| compound | space group | system | method | remark | result |
|---|---|---|---|---|---|
| junction between GaP and MgS₁₋ₓSeₓ (x = 0.75), coherently strained to (110)-oriented InP | - | - | ML-HSE06 with spin–orbit coupling | this method failed a lab check | electron barrier from the first layer into the second 0.74 eV |
| non-crystalline Al₀.₄₆Ba₀.₂Mg₀.₁₉Si₀.₁₅O₀.₉₂N₀.₃₀₇ | - | - | ML-DFT-r2SCAN | a learned potential made the glass | static dielectric constant 10.5 |
| Mo (110)/monolayer WS₂ junction | - | - | ML-r2SCAN+rVV10 | - | unrelaxed work of separation 1.61 J/m² |
| MgNpRu₄N₆ | #1 | - | ML-DFT-r2SCAN | - | shear modulus 104 GPa |
| Co₅Ga₄As₂ | #166 | - | ML-r2SCAN+D4 | - | energy of formation -0.11 eV/atom |
| hexagonal Sm (0001)/tetragonal PtS (100) contact | - | - | ML-r2SCAN+rVV10 with HSE06 band edges | this method failed a lab check; 4f levels left out | electron barrier 0.65 eV |
| MgIr₂Sn₂ | #59 | - | ML-DFT-PBEsol | - | phonon-limited resistivity at 300 K 23.0 μΩ cm |
| orthorhombic Co₂Si (001)/tetragonal AgLaOS (001) junction | - | - | ML-r2SCAN+rVV10 | this method failed a lab check | work of separation 1.94 J/m² |
| Ag2GaAlS4 | I-4 | Mn on Ga's site | ML-DFT-HSE06 | further charges may be stable | transition level above valence band (+1/0) 0.04 eV |
| non-crystalline (TiO₂)₀.₃₃₂(PbO)₀.₃₃₂(TeO₂)₀.₂₆₇(Bi₂O₃)₀.₀₇ | - | - | ML-DFT-r2SCAN | a learned potential made the glass | static dielectric constant 24.4 |
| Na₂CN₂ | #139 | Si_{N} defect, at the defect's most favorable μ limit | ML-r2SCAN with HSE06 band edges | further charges may be stable | formation energy with Fermi level in mid gap 4.63 eV |
| BaSnTeO₆ | #163 | - | ML-DFT-r2SCAN | - | hole mass 5.3 m_e |